# Output of a DFT surrogate for known or invented materials

| formula | space group | case | method | remark | result |
|---|---|---|---|---|---|
| BiInTeO6 | P321 | Te vacancy migration, ion charge: 2, path: the easiest | ML-HSE06 on a learned potential's paths | - | Em 2.56 eV |
| Li3VO4 | I-42m | - | ML-r2SCAN+rVV10 | - | predicted band gap 4.45 eV |
| In5SnSb3Te | P1 | interstitial Cl atom | an ML model of the study of a defect (r2SCAN+rVV10, against HSE06's band edges) | further charges may be stable | energy of formation of the defect with the Fermi energy at the gap centre, in the growth limit that favours it 1.52 eV |
| monoclinic Ta2Te3(20-1)/cubic yttrium dititanate (110) interface | - | - | ML-r2SCAN+rVV10 with HSE06 band edges | this method failed a lab check | Schottky barrier Φn 2.06 eV |
| a-TiO0.8N0.8/InGaP2 | - | - | ML-r2SCAN with hybrid band edges | a learned potential made the glass; this method failed a lab check | conduction band offset (Ti1O0.8N0.8 relative to InGaP2) 0.15 eV |
| a-Si0.79Ca0.21O0.38N0.94 | - | - | ML-r2SCAN+rVV10 | a learned potential made the glass | Young's modulus (Y) 159 GPa |
| Ag(001) on PdSi(111) (MnP structure) | - | - | ML-r2SCAN+rVV10 | this method failed a lab check | ideal work of separation (W_sep) 2.15 J m-2 |
| Ca3LaY4Sb18Pb6 | P4mm | - | ML-r²SCAN | - | predicted band gap 0.00 eV |
| HfTi5B5 | C2/m | - | ML-r²SCAN | without LO-TO splitting | ω_max(Γ) 723 1/cm |
| RhIrCu2B2 | Cc | - | ML-r²SCAN | - | shear modulus 74 GPa |
| Ta3Mn3NbAl2Rh6 | I4/mmm | - | ML-r²SCAN | - | electrical resistivity at 300 K 31.0 micro-ohm cm |
| crystalline IrNi/a-ZrO2 gate stack | - | - | ML-r²SCAN | a learned potential made the glass; this method failed a lab check | gate electrode EWF 4.80 eV |